Machine-learning estimates, not calculations

cubic SrF$_{2}$(110) with an orthorhombic Sr$_{2}$In$_{2}$O$_{5}$(100) overlayer
functional: ML-estimated r²SCAN+rVV10
work of interfacial separation: 0.91 J/m^2

cubic NbRuSb(100) with a cubic VN(100) overlayer
functional: ML-estimated r²SCAN+rVV10
remark: this method failed a lab check: work of separation
work of interfacial separation: 1.63 J/m^2

Pm-3m PrHg(111) on Fd-3m LaNi2(111)
functional: ML-estimated r²SCAN+rVV10
work of interfacial separation: 2.65 J/m^2

tetragonal Nb$_{3}$Si$_{2}$(110) with a L10 NbIr(101) overlayer
functional: ML-estimated r²SCAN+rVV10
work of interfacial separation: 4.58 J/m^2

cubic YB$_{12}$(100) with an α-Ga(001) overlayer
functional: ML-estimated r²SCAN+rVV10
work of interfacial separation: 2.05 J/m^2

hexagonal TiB$_{2}$(10$\bar{1}$2) with a B2 YAg(110) overlayer
functional: ML-estimated r²SCAN+rVV10
work of interfacial separation: 3.24 J/m^2

tetragonal ZnCN$_{2}$(110) with a zircon-type NbBO$_{4}$(100) overlayer
functional: ML-estimated r²SCAN+rVV10
work of interfacial separation: 0.69 J/m^2

tetragonal NbPd$_{3}$(001) with an orthorhombic YSi(111) overlayer
functional: ML-estimated r²SCAN+rVV10
work of interfacial separation: 3.32 J/m^2